Formula	Symmetry	System	Method	Remark	Result
Ba3Ge2As4	C2/c	-	ML-DFT-r2SCAN	-	estimated band gap 0.8 eV
rhombohedral Bi(01-12)/cubic CoAl₂O₄(100) interface, lattice match 2	-	-	ML-r²SCAN+rVV10 with HSE06 band edges	this method failed a lab check	n-type Schottky barrier 2.5 eV
amorphous S57Al30Ti13 oxynitride with 38% N	-	-	ML-DFT-r2SCAN	a learned potential made the glass	static dielectric constant 10
KBiNb4O4F16	Pnn2	-	ML-DFT-r2SCAN	-	E_form -3.2 eV atom⁻¹
Bi₃O₂SeSCl	No. 129	-	ML-r²SCAN+rVV10	-	electron effective mass m* 0.23 m₀
Hg₀.₀₆₂₅Cd₀.₉₃₇₅Te–Cd₀.₅₆₂₅Mg₀.₄₃₇₅Te heterointerface on a (110) CdTe substrate	-	-	ML-HSE06+SOC	this method failed a lab check	barrier height for holes going from the first layer to the second layer 0.3 eV
Sr₁₂Ta₉Ga₁₂Ge₈	No. 189	-	ML-DFT-r2SCAN	-	plasma energy ħω_p 1.7 eV
film of Re₃Ga on a-SiO₂	-	-	ML-DFT-r2SCAN	a learned potential made the glass	unrelaxed W_sep 0.4 J m⁻²
Cd3CrOs3	R-3	(10-10) surface	ML-DFT-r2SCAN	-	specific surface energy 1.2 J m⁻²
YOCl(201) surface	No. 62	from the bulk band edges	ML-DFT-HSE06	-	ionization potential 8.1 eV
Ge2SSe	R-3m	-	ML-DFT-r2SCAN	-	estimated band gap 0.0 eV
film of Tl₃Nb on a-SiO₂	-	-	ML-DFT-r2SCAN	a learned potential made the glass; this method failed a lab check	Φm,eff 3.8 eV
Ca2GaFeSe3O2	Pmm2	(010) surface	ML-DFT-r2SCAN	-	specific surface energy 0.5 J m⁻²
Cs₈K₃RbAu₄Cl₂₄	No. 36	neutral chlorine-site vacancy (V_Cl), Cl-rich	ML-r²SCAN+rVV10	-	ΔEf 1.4 eV
ordered Nb₀.₆Ta₀.₄C	No. 166	-	ML-DFT-r2SCAN	without LO-TO splitting	highest-frequency Γ mode without LO–TO splitting 675 1/cm
Sc₉Cd₂Ag₁₂W₄	No. 38	-	ML-DFT-r2SCAN	-	estimated band gap 0.0 eV
Mg₄BeSe₅	No. 82	interstitial beryllium (Beᵢ)	ML-r²SCAN+rVV10 with HSE06 band edges	further charges may be stable	trap level Et − Ev (+/0) 3.1 eV
Sn₂Ge₂Sb₅	No. 123	-	ML-r²SCAN+rVV10	-	plasma energy ħω_p 6.5 eV
Ca₅LaCu₃RhAu₄	No. 62	-	ML-r²SCAN, quasi-harmonic to first order	-	αV/3 at 300 K (r2SCAN) 16 ppm/K
Rh₂Sn on top of AlSb(110)	-	-	ML-r²SCAN with HSE06 band edges	this method failed a lab check	n-type Schottky barrier 1.0 eV
fcc Ag(100)/rhombohedral Sr₃P₂O₈(0001) stack	-	-	ML-r²SCAN+rVV10	this method failed a lab check	work per unit area to separate the interface into two free surfaces 0.5 J m⁻²
Os(0001)/zircon-type HfSiO₄(100) stack	-	-	ML-r²SCAN+rVV10 with HSE06 band edges	-	n-type Schottky barrier 3.0 eV
Sr₂MnZrO₆	No. 225	-	ML-DFT-HSE06	-	estimated band gap 3.4 eV
GeBi₃Pb₂Br₃O₆	No. 129	-	ML-DFT-r2SCAN	-	hole eff. mass 1.2 m₀